Properties predicted by machine learning for possibly hypothetical materials:

1. zinc gallium oxide ZnGa2O4 [Imma, #74], calcium replacing gallium (Ca(Ga)), growth conditions most conducive to defect formation: ML-r²SCAN with HSE06 band edges (remark: further charges may be stable) formation energy for E_F in the middle of the band gap 1.82 eV
2. anosovite-type Ta3N5, zinc in an interstitial position (Zn(i)): an ML model of the study of a defect (r²SCAN, against HSE06's band edges) (remark: further charges may be stable) ΔH_f of the defect at E_F = E_VBM + E_g/2 in its most favorable growth limit -0.11 eV
3. rankinite (Ca3Si2O7), yttrium replacing calcium (Y(Ca)): an ML model of the study of a defect (r²SCAN, against HSE06's band edges) (remark: further charges may be stable) ΔH_f of the defect at E_F = E_VBM + E_g/2 in its most favorable growth limit -0.94 eV
4. titanium tin oxide Ti3SnO8 [P2, #3], hydrogen in an interstitial position (H(i)): an ML model of the study of a defect (r²SCAN, against HSE06's band edges, with one trapped carrier's self-interaction removed) (remark: further charges may be stable) ΔH_f of the defect at E_F = E_VBM + E_g/2 in its most favorable growth limit -0.56 eV
5. ThBrF3 [P-6m2], interstitial Bi: an ML model of the study of a defect (r²SCAN+rVV10, against HSE06's band edges) (remark: further charges may be stable) ΔH_f of the defect at E_F = E_VBM + E_g/2 in its most favorable growth limit 3.90 eV
6. Lu2WO6 [P212121], F on O's site, in the growth that favours it most: ML-r²SCAN with HSE06 band edges (remark: further charges may be stable) formation energy for E_F in the middle of the band gap -0.64 eV
7. Sr8Sb4SeS [I-4, #82], fluorine replacing sulfur (F(S)), growth conditions most conducive to defect formation: ML-r²SCAN+rVV10 with HSE06 band edges (remark: further charges may be stable) formation energy for E_F in the middle of the band gap 0.52 eV
8. strontium calcium phosphide SrCa4P8 [C2/m, #12], bismuth replacing phosphorus (Bi(P)), growth conditions most conducive to defect formation: ML-r²SCAN with HSE06 band edges (remark: further charges may be stable) formation energy for E_F in the middle of the band gap 0.54 eV